ML estimates for possibly hypothetical materials (not calculations):

formula, functional, ρ [g/cm³]
"amorphous As-Se-Ge-Sb (29 at.% Se, 20 at.% Ge and 9 at.% Sb, balance As)", an ML model of a learned potential, 4.72
"amorphous SiAlON (24.1 at.% Si, 15.4 at.% Al, 38.7 at.% O and 21.8 at.% N)", an ML model of a learned potential, 2.75
amorphous Ge56Sc39Ti5 oxynitride with 40% N, an ML model of a learned potential, 4.05
amorphous Si45Al31Sc14Ti10 oxide, an ML model of a learned potential, 2.65
"amorphous Se-Ge-Ga-Si (21 at.% Ge, 15 at.% Ga and 8 at.% Si, balance Se)", an ML model of a learned potential, 4.38
amorphous As40Ge7Si7Se46, an ML model of a learned potential, 4.04
amorphous Si-Mg-O (cation ratio Si:Mg = 96:4), an ML model of a learned potential, 2.19
amorphous Sb25Ga7Si2Se66, an ML model of a learned potential, 4.96
"amorphous SiTiScON (20.9 at.% Si, 11.5 at.% Ti, 2.4 at.% Sc, 58.7 at.% O and 6.5 at.% N)", an ML model of a learned potential, 2.86
amorphous silicon yttrium scandium oxide (Si0.52Y0.28Sc0.2O1.76), an ML model of a learned potential, 3.43
amorphous lanthanum tantalum aluminum titanium oxide (La0.61Ta0.3Al0.07Ti0.02O1.81), an ML model of a learned potential, 6.09
"amorphous SiTiMgON (30.5 at.% Si, 4.2 at.% Ti, 3.9 at.% Mg, 37.4 at.% O and 23.9 at.% N)", an ML model of a learned potential, 2.75